Crystal, Space group, Method, "ω_LO,max [cm⁻¹]"
Rb3Ag9S4O2, R-3m, ML-r2SCAN, 497
AgHfInS3, Cmcm, ML-r2SCAN, 331
Sr2TaV2P2O14, Fdd2, ML-r²SCAN+U and HSE06, 1169
Pt2SeS3, C2/m, ML-r²SCAN+rVV10 and r²SCAN, 340
O6SrTeTi, Pccn, ML-r²SCAN+U and HSE06, 797
Ge2O7PrY, Fd-3m, ML-r2SCAN, 733
MgPb3Se4, Cmmm, ML-r²SCAN and r²SCAN+rVV10, 205
NaCdBiS3, P1, ML-r2SCAN, 311
AuF4Li, I4/mcm, ML-r2SCAN, 637
K2Pb3S4, Fmmm, ML-r²SCAN and r²SCAN+rVV10, 278
BaBi4Se4Te4, P2_13, ML-r²SCAN and r²SCAN+rVV10, 177
O11P2Te3, P2_12_12, ML-r2SCAN, 1198
Mn2HgSnSe3S, Cm, ML-r2SCAN, 320
MgSr4O5, P2/m, ML-r2SCAN, 553
Bi2EuIS4, P4/mmm, ML-r²SCAN and HSE06, 295
C2O4Rh2, P2_1/c, ML-r2SCAN, 1681
AuGa4Rb3, Pmmn, ML-r2SCAN, 235
MnNiO2, R-3m, ML-r²SCAN+U and HSE06, 585
Ca2LuNbO6, P2_1/c, ML-r2SCAN, 739
AgBSe2, I-42d, ML-r2SCAN, 602
SSb2Se2, R3m, ML-r²SCAN and r²SCAN+rVV10, 267
Al2VTe4, C2/m, ML-r²SCAN and HSE06, 351
CdErRbTe3, Cmcm, ML-r²SCAN and r²SCAN+rVV10, 172
orthorhombic perovskite GaNdO3, -, ML-r²SCAN+U and HSE06, 678